ML-hybrid DFT (HSE06) gives amorphous Ga₁₁Ge₃₆Te₂₁S₃₂ (at.%) (remark: a learned potential made the glass) an estimated band gap excluding tail states of 1.78 eV.
ML-r2SCAN with HSE06's shift predicts that amorphous Si₀.₇₉B₀.₁₇La₀.₀₄O₁.₂₉N₀.₄₁ (remark: a learned potential made the glass; this method failed a lab check) has an estimated Tauc optical gap of 5.58 eV.
ML-DFT (r2SCAN) predicts that the Bi impurity in Ru at T = 650 K has a grain-boundary segregation free energy ΔG_seg of -1.04 eV.
ML-r2SCAN+rVV10 with HSE06 band edges gives Co(0001) on NaTaO3(120) (orthorhombic perovskite structure) a Schottky barrier height for electrons of 0.29 eV.
ML-DFT (r2SCAN) gives amorphous SiO₂–SrO–Y₂O₃ (57.3 mol% SiO₂, 38.5 mol% SrO, 4.2 mol% Y₂O₃) (remark: a learned potential made the glass) an energy of formation of -3.17 eV atom⁻¹.
ML-DFT (r2SCAN) gives a (001)-oriented surface of SiInTe (Pnma) a r2SCAN-calculated hydrogen adsorption energy ΔE_H of 0.99 eV.
ML-DFT (r2SCAN) gives a (10-11)-oriented surface of Ca₃O₂Se (P-3m1) a surface energy per unit area of 0.79 J/m^2.
ML-DFT (r2SCAN) predicts that ruthenium dissolved at low concentration in fcc Cu has a heat of solution with respect to the pure elemental solute of 1.06 eV.